NaInGeSe4 (space group Pnma), (101) surface by ML-r2SCAN => ionization energy 5.36 eV
TmFeO3 (thulium orthoferrite) (space group C2/c, #15), (010) facet by ML-r2SCAN (remark: 4f levels left out) => ionization energy 5.60 eV
(100) RbKNaTlF6 surface (space group P21, #4) by ML-r2SCAN => ionization energy 7.41 eV
(321) Ca16PtS15 surface (space group Im-3m, #229) by ML-r²SCAN+rVV10 => ionization energy 4.43 eV
(121) beta-calcium chromite surface by ML-r2SCAN => ionization energy 4.14 eV
AlPO4 (aluminium phosphate) (space group P2/c, #13), (100) facet by ML-r2SCAN => ionization energy 7.93 eV
YGaN2 (space group Pna21), (110) surface by ML-r2SCAN => ionization energy 3.59 eV
(111) ZrVN3 surface (space group Ibca, #73) by ML-r2SCAN => ionization energy 5.54 eV
(121) AgInSnGeP4 surface (space group I-4, #82) by ML-r2SCAN => ionization energy 5.32 eV
(001) C11H12N4O surface (space group P-1, #2) by ML-r2SCAN => ionization energy 5.40 eV
As2Te3 (arsenic tritelluride) (space group Cmc21, #36), (021) facet by ML-r2SCAN => ionization energy 5.07 eV
ZnAl2Se4 (zinc aluminum selenide) (space group P21/m, #11), (001) facet by ML-r²SCAN+rVV10 => ionization energy 6.00 eV
KNH2SeO3 (space group P21/c), (031) surface by ML-r2SCAN => ionization energy 6.69 eV
CaScAlSiO6 (space group C2), (103) surface by ML-r2SCAN => ionization energy 6.53 eV
(30-31) ordered YIn0.5Ga0.5S2 surface (space group P63/mmc, #194) by ML-r²SCAN+rVV10 => ionization energy 4.68 eV
(10-1) Tc2O3S surface (space group P-1, #2) by ML-r²SCAN+rVV10 => ionization energy 5.47 eV
CaCO3 (calcium carbonate) (space group R-3c, #167), (10-14) facet by ML-r²SCAN+rVV10 => ionization energy 6.20 eV
(10-10) Fe6Nb4O19 surface (space group P-31m, #162) by ML-r2SCAN => ionization energy 6.69 eV
LuGa2Te3 (space group C2/m), (100) surface by ML-LDA => ionization energy 5.12 eV
(001) ordered ZnSiSb0.5P1.5 surface (space group C2, #5) by ML-r2SCAN => ionization energy 4.88 eV
(210) Ti3AlSbRuO12 surface (space group Fd-3m, #227) by ML-r2SCAN => ionization energy 6.09 eV
(111) Mg3Ga10Ge3P16 surface (space group P-43n, #218) by ML-r2SCAN => ionization energy 5.31 eV
(110) BaPr2Sc2O7 surface (space group P42/mnm, #136) by ML-r²SCAN+D4 (remark: 4f levels left out) => ionization energy 4.74 eV
Sr2Nb2O7 (strontium pyroniobate) (space group P-1, #2), (010) facet by ML-r2SCAN => ionization energy 6.91 eV